Estimates from a network trained on simulations for real and hypothetical materials (not simulated directly).

When Hf2MnCu4PdRh [Pm] is calculated with ML-DFT-r2SCAN (remark: probably metallic, and in good metals electrons carry most of the heat), the κph,min is 0.85 W/m·K.